Predictions of a model fitted to DFT for materials that may not exist.

## calcium barium vanadium oxide CaBa₁₄VO₁₆ [Pmmm, #47]
ML-r2SCAN+U results
predicted VBM–CBM gap: 0.7 eV

## mercury nitride HgN₄ [P2₁/c, #14]
ML-DFT (r2SCAN) results
high-frequency dielectric constant: 3.9

## Rh(111) (Fm-3m) contact to AlN(10-10) (P6₃mc)
ML-r2SCAN+rVV10 with HSE06 band edges results
remark: this method failed a lab check
Schottky barrier Φn: 3.3 eV

## Cl6 O18 Rb2 Sn1 [R-3, #148]
ML-DFT (r2SCAN) results
static dielectric constant ε0: 5.9

## MnGa2Cl8 [P2/c]
ML-r2SCAN+rVV10 results
remark: without LO-TO splitting
highest-frequency Γ mode without LO–TO splitting: 411 cm^-1

## Y₄MgAg₆Pd intermetallic [P4/mmm, #123]
ML-DFT (r2SCAN) results
plasma frequency: 4.5 eV

## rubidium lithium mercury fluoride RbLiHg₂F₆ [P-1, #2], neutral Hg vacancy, μ_Hg at the Hg-rich limit
ML-DFT (r2SCAN) results
formation enthalpy: 4.1 eV

## HfGePdS3O3 [P-3m1]
ML-hybrid DFT (HSE06) results
predicted VBM–CBM gap: 1.2 eV

## a-Te₈₉Si₁₁
ML-r2SCAN+rVV10 results
remark: a learned potential made the glass
energy of formation ΔEf: 0.1 eV atom⁻¹

## Hf4InC2P [P-6m2], (10-10) surface
ML-RPBE results
Ead of O using RPBE: -2.0 eV

## amorphous Sb21As7Si72
ML-hybrid DFT (HSE06) results
remark: a learned potential made the glass
predicted band gap Eg excluding band-tail states: 1.7 eV

## BaZrO₃/Sr₀.₅Pb₀.₅HfO₃ heterostructure, pseudomorphic on SrTiO₃(001)
an ML model of a dielectric-dependent hybrid with spin–orbit coupling results
remark: this method failed a lab check
valence band offset (BaZrO₃ relative to Sr₀.₅Pb₀.₅HfO₃): -1.2 eV

## monolayer Bi₂Te₃ contacted by ZrSiS
ML-r2SCAN+rVV10 with HSE06 band edges results
remark: this method failed a lab check
Schottky barrier Φn: -0.3 eV

## copper bismuth sulfide Cu₇BiS₂ [C2/m, #12], neutral S vacancy, μ_S at the S-rich limit
ML-r2SCAN+rVV10 results
formation enthalpy: 2.2 eV

## ScAu₁₁Zn intermetallic [C2/m, #12], (021) face
ML-RPBE results
Ead of Cl using RPBE: -1.1 eV

## cobalt sulfide Co₂S [P4/nmm, #129]
ML-r2SCAN+rVV10 results
predicted VBM–CBM gap: 0.0 eV

## strontium ruthenium silicide SrRuSi₃ [I4mm, #107]
ML-PBEsol with spin–orbit coupling results
ρ(300 K): 33 micro-ohm cm

## GaP/InAs0.375P0.625 on InP(001)
ML-HSE06 with spin–orbit coupling results
remark: this method failed a lab check
valence band offset (GaP relative to InAs₀.₃₇₅P₀.₆₂₅): 0.1 eV

## Ca1 O10 Se3 [P2₁/c, #14]
ML-DFT (r2SCAN) results
remark: without LO-TO splitting
highest-frequency Γ mode without LO–TO splitting: 1016 cm^-1

## RuO₂(100) (P4₂/mnm) contact to Ag₄SiO₄(101) (P4₂/n)
ML-r2SCAN+rVV10 with HSE06 band edges results
remark: this method failed a lab check
Schottky barrier Φn: 0.8 eV

## Zn0.0625Mg0.9375S0.0625Se0.9375/Ga0.0625Al0.9375As on InP(001)
ML-HSE06 with spin–orbit coupling results
remark: this method failed a lab check
valence band offset (Zn₀.₀₆₂₅Mg₀.₉₃₇₅S₀.₀₆₂₅Se₀.₉₃₇₅ relative to Ga₀.₀₆₂₅Al₀.₉₃₇₅As): -1.5 eV

## B2 Ba1 Bi2 O7 [R-3m, #166]
ML-DFT (r2SCAN) results
static dielectric constant ε0: 19

## As1 I2 P3 S3 [I-43m, #217]
ML-r2SCAN+rVV10 results
electron band mass: 1.6 m₀

## Fe₈Cu intermetallic [I4/mmm, #139], (112) face
ML-DFT (r2SCAN) results
surface energy σ: 2.4 J m⁻²

## double-layer V₂Te
ML-r2SCAN+rVV10 results
remark: this method failed a lab check
reversible work of separation per unit interface area: 0.42 J m⁻²

## Fe₅₉Zr₂₁P₁₆C₄ metallic glass
ML-DFT (r2SCAN) results
remark: a learned potential made the glass
density (d): 6.9 g/cm³

## Cs2 O1 Pb2 Te2 [C2/m, #12]
ML-r2SCAN+rVV10 results
effective hole mass: 0.8 m₀

## β-(Al₀.₇₅Ga₀.₂₅)₂O₃/β-Al₀.₇₅In₀.₅Ga₀.₇₅O₃ heterostructure, pseudomorphic on β-Al₀.₇₅Ga₁.₂₅O₃(001)
an ML model of a dielectric-dependent hybrid with spin–orbit coupling results
remark: this method failed a lab check
valence band offset (β-Al₁.₅Ga₀.₅O₃ relative to β-Al₀.₇₅In₀.₅Ga₀.₇₅O₃): -0.5 eV

## Na(100) (Im-3m) contact to Cs₂ZrCl₆(100) (Fm-3m)
ML-r2SCAN+rVV10 with HSE06 band edges results
remark: this method failed a lab check
Schottky barrier Φn: 0.5 eV

## FeRuIrAl intermetallic [F-43m, #216], (110) face
ML-RPBE results
Ead of N using RPBE: -0.4 eV

## monolayer WSSe (S side down) on HfSiS
ML-r2SCAN+rVV10 with HSE06 band edges results
remark: this method failed a lab check
Schottky barrier Φn: 0.8 eV

## Br12 Cr1 I3 Mn4 [P4mm, #99]
ML-hybrid DFT (HSE06) results
predicted VBM–CBM gap: 0.1 eV